At the ML-r²SCAN level, ordered Au2Si0.5Ge0.5 (Pm) shows a DOS at E_F with SOC of 0.278 per eV per atom.
According to ML-r²SCAN, titanium bismuth phosphide (Ti21Bi8P4) (R3m) has a DOS at E_F with SOC of 0.596 per eV per atom.
According to ML-r²SCAN, intermetallic Hf4PdPt3 (Pm) has a DOS at E_F with SOC of 0.574 per eV per atom.
At the ML-r²SCAN level, intermetallic Cu5RhPt6 (Immm) shows a DOS at E_F with SOC of 0.81 per eV per atom.
According to ML-r²SCAN, Mg2ZrTaCo2Rh (I4/mmm) has a DOS at E_F with SOC of 0.313 per eV per atom.
At the ML-r²SCAN+rVV10 level, intermetallic SrAuBi (F-43m) shows a DOS at E_F with SOC of 0.0184 per eV per atom.
At the ML-r²SCAN level, intermetallic UPtZn2 (Cmcm) shows a DOS at E_F with SOC of 0.66 per eV per atom.
At the ML-r²SCAN level, Y6Sb2TePSe2 (Cmmm) shows a DOS at E_F with SOC of 0.356 per eV per atom.
At the ML-r²SCAN level, Ta8Cr7Ru2RhO7 (Imma) shows a DOS at E_F with SOC of 0.375 per eV per atom.
At the ML-r²SCAN level, intermetallic BaCa3CoIr3 (Pnma) shows a DOS at E_F with SOC of 0.419 per eV per atom.
At the ML-r²SCAN level, intermetallic Pd2Al13 (P-1) shows a DOS at E_F with SOC of 0.332 per eV per atom.
According to ML-r²SCAN, Hf11Sc3Ti3Co2Rh3 (Pmmm) has a DOS at E_F with SOC of 0.89 per eV per atom.